Within ML-DFT (r2SCAN), IrTi6As2 (P-62m) is found to have an ε2 at 1.25 eV excluding the intraband (Drude) term of 39.4.
Sc4Ni3Ca2 (Fmmm) was studied in ML-DFT (r2SCAN), where its ε2 at 1.25 eV excluding the intraband (Drude) term equals 24.2.
Ba2SrCaAu (P4/mmm) was studied in ML-DFT (r2SCAN), where its ε2 at 1.25 eV excluding the intraband (Drude) term equals 19.3.
RhMg2 (I4/mcm) was studied in ML-DFT (r2SCAN), where its ε2 at 1.25 eV excluding the intraband (Drude) term equals 13.1.
Within ML-DFT (r2SCAN), Ni3GeOsRh2 (Fm-3m) is found to have an ε2 at 1.25 eV excluding the intraband (Drude) term of 48.9.
Zn9Sc2Y (P4/mmm) was studied in ML-DFT (r2SCAN), where its ε2 at 1.25 eV excluding the intraband (Drude) term equals 23.0.
Within ML-DFT (r2SCAN), Zr10RhSnSb4 (I422) is found to have an ε2 at 1.25 eV excluding the intraband (Drude) term of 30.7.
Al2AuRh (P4/mmm) was studied in ML-DFT (r2SCAN), where its ε2 at 1.25 eV excluding the intraband (Drude) term equals 18.7.
Within ML-DFT (r2SCAN), PdMnNb2 (P4/mmm) is found to have an ε2 at 1.25 eV excluding the intraband (Drude) term of 43.5.
Within ML-DFT (r2SCAN), Al3Y4Si5 (P-6m2) is found to have an ε2 at 1.25 eV excluding the intraband (Drude) term of 28.0.
Within ML-DFT (r2SCAN), La2GaLu (R-3m) is found to have an ε2 at 1.25 eV excluding the intraband (Drude) term of 37.4.
PdAgTi4Ta2N2 (I4/mcm) was studied in ML-DFT (r2SCAN), where its ε2 at 1.25 eV excluding the intraband (Drude) term equals 34.0.